# Estimates from a network trained on simulations for real and hypothetical materials (not simulated directly)

Within ML-DFT (r2SCAN), the (010) surface of Ba2Ta2O7 in Cmc21 is found to have a VBM depth below vacuum of 7.05 eV.
The (111) surface plane of B10Se2S3O20 in Amm2 was studied in ML-DFT (r2SCAN), where its VBM depth below vacuum equals 6.51 eV.
Within ML-DFT (r2SCAN), the (100) surface plane of double perovskite AlNaK2H6 is found to have a VBM depth below vacuum of 3.46 eV.
Within ML-r2SCAN+rVV10, the (211) surface of YGaO3 in Pnma is found to have a VBM depth below vacuum of 6.63 eV.